# Output of a DFT surrogate for real and hypothetical materials

formula  theory  interface dipole potential step ΔV [eV]
Fm-3m Al(111) on top of Pnma YScO3(110)  ML-r²SCAN+rVV10  2.04
R-3m SmSI(0001) on Pm-3m CsCl(110)  ML-r²SCAN+rVV10  0.04